ML-r²SCAN predicts that the In$_{3}$Ag–ZrO$_{2}$ interface (remark: a learned potential made the glass; this method failed a lab check) has an effective work function (EWF) of 3.99 eV.